{"compound": "Mo9Se26", "space_group": "P2/c, monoclinic", "method": "ML-r2SCAN+U", "bulk modulus B_0 [GPa]": 28}
{"compound": "OSe2", "space_group": "P1, triclinic", "method": "ML-r2SCAN+rVV10", "bulk modulus B_0 [GPa]": 14}
{"compound": "ZnMg4Te4S", "space_group": "R3m", "method": "ML-r²SCAN", "bulk modulus B_0 [GPa]": 44}
{"compound": "AlIr4Mg2Mn3", "space_group": "P-4m2, tetragonal", "method": "ML-r²SCAN", "bulk modulus B_0 [GPa]": 154}
{"compound": "Au3Ca3Ge", "space_group": "C2/m, monoclinic", "method": "ML-r²SCAN", "bulk modulus B_0 [GPa]": 59}
{"compound": "HgMg5S6", "space_group": "C2/c, monoclinic", "method": "ML-r²SCAN", "bulk modulus B_0 [GPa]": 78}
{"compound": "Sb5TiY4", "space_group": "R-3m, rhombohedral", "method": "ML-r2SCAN+rVV10", "bulk modulus B_0 [GPa]": 69}
{"compound": "N26Te3Ti18Zr10", "space_group": "Ibam, orthorhombic", "method": "ML-r²SCAN", "bulk modulus B_0 [GPa]": 176}
{"compound": "Cr3F2O6Ru", "space_group": "Immm, orthorhombic", "method": "ML-r2SCAN+rVV10", "bulk modulus B_0 [GPa]": 203}
{"compound": "Ca5Pt5Ti2Zr3", "space_group": "P-1, triclinic", "method": "ML-r²SCAN", "bulk modulus B_0 [GPa]": 75}
{"compound": "sodium magnesium orthophosphate", "space_group": "R-3, rhombohedral", "method": "ML-r²SCAN", "bulk modulus B_0 [GPa]": 74}
{"compound": "Au2Ba5Nb2Re2Sn3", "space_group": "P-42m, tetragonal", "method": "ML-r²SCAN", "bulk modulus B_0 [GPa]": 39}
{"compound": "aluminium monoxycarbide", "space_group": "P-3m1, trigonal", "method": "ML-r²SCAN", "bulk modulus B_0 [GPa]": 142}
{"compound": "AgAl3Ga4O12", "space_group": "R32, rhombohedral", "method": "ML-r²SCAN", "bulk modulus B_0 [GPa]": 221}
{"compound": "Mn2AlO6", "space_group": "P42/mnm", "method": "ML-r²SCAN", "bulk modulus B_0 [GPa]": 248}
{"compound": "Ga3IrTi2", "space_group": "Cm, monoclinic", "method": "ML-r²SCAN", "bulk modulus B_0 [GPa]": 145}
{"compound": "Au4NiRh", "space_group": "P6_222, hexagonal", "method": "ML-r2SCAN+rVV10", "bulk modulus B_0 [GPa]": 184}
{"compound": "C8O6PbTl6", "space_group": "P-1, triclinic", "method": "ML-r2SCAN+rVV10", "bulk modulus B_0 [GPa]": 20}
{"compound": "Cu2GeMgSe4", "space_group": "I-42m, tetragonal", "method": "ML-r²SCAN", "bulk modulus B_0 [GPa]": 63}
{"compound": "Hf3Li2O7", "space_group": "P2_1/m, monoclinic", "method": "ML-r2SCAN+rVV10", "bulk modulus B_0 [GPa]": 135}
{"compound": "Bi5Ir2O12", "space_group": "C2/m, monoclinic", "method": "ML-r²SCAN", "bulk modulus B_0 [GPa]": 119}
{"compound": "CuO2W", "space_group": "P6_3/mmc, hexagonal", "method": "ML-r2SCAN+U", "bulk modulus B_0 [GPa]": 187}
{"compound": "Ag4K8Se4Te8Ti3", "space_group": "C2/c, monoclinic", "method": "ML-r2SCAN+rVV10", "bulk modulus B_0 [GPa]": 22}
{"compound": "F7ScSrZn", "space_group": "P-1, triclinic", "method": "ML-r²SCAN", "bulk modulus B_0 [GPa]": 64}
{"compound": "Ga2Ru2Sr", "space_group": "I4/mmm, tetragonal", "method": "ML-r²SCAN", "bulk modulus B_0 [GPa]": 81}
{"compound": "AlCu2F6P2", "space_group": "P-42_1m, tetragonal", "method": "ML-r2SCAN+rVV10", "bulk modulus B_0 [GPa]": 44}
{"compound": "C3NSc3Zr", "space_group": "P6_3mc, hexagonal", "method": "ML-r²SCAN", "bulk modulus B_0 [GPa]": 180}
{"compound": "AsRhTe", "space_group": "Pmn2_1, orthorhombic", "method": "ML-r2SCAN+rVV10", "bulk modulus B_0 [GPa]": 127}
{"compound": "Mg3Ni8Y15Zn4", "space_group": "P4/mmm, tetragonal", "method": "ML-r²SCAN", "bulk modulus B_0 [GPa]": 65}
{"compound": "LaInO3", "space_group": "Pnma", "method": "ML-r2SCAN+rVV10", "bulk modulus B_0 [GPa]": 163}
{"compound": "Fr2Pt3S4", "space_group": "P1, triclinic", "method": "ML-r2SCAN+rVV10", "bulk modulus B_0 [GPa]": 32}
{"compound": "Ag2CdGeS4", "space_group": "I-4, tetragonal", "method": "ML-r²SCAN", "bulk modulus B_0 [GPa]": 60}